Machine-learning estimates, not calculations

Ag2O(110) grown on InS(100) | ML-r2SCAN+rVV10 | W_sep: 0.83 J m⁻²
KLaO2(10-14) grown on CuSbS2(001) | ML-r2SCAN+rVV10 | W_sep: 0.64 J m⁻²
V5Si3(100) grown on ScAuSn(100) | ML-r2SCAN+rVV10 (remark: this method failed a lab check: work of separation) | W_sep: 2.65 J m⁻²
SiC2N4(100) grown on SrZnO2(101) | ML-r2SCAN+rVV10 | W_sep: 0.8 J m⁻²
Imma BaAg2(011) on P21 HfZrO4(10-2) [ferroelectric hafnia (210)] | ML-r2SCAN+rVV10 (remark: this method failed a lab check: work of separation) | W_sep: 1.7 J m⁻²
Ni3Sn4(20-1) grown on GaAs(111)A | ML-r2SCAN+rVV10 (remark: this method failed a lab check: work of separation) | W_sep: 1.39 J m⁻²
LaSb(100) grown on TaN(10-11) (P-62m) | ML-r2SCAN+rVV10 | W_sep: 1.85 J m⁻²
P63/mmc PtSb(10-10) on Fm-3m LaS(100) | ML-r2SCAN+rVV10 | W_sep: 1.48 J m⁻²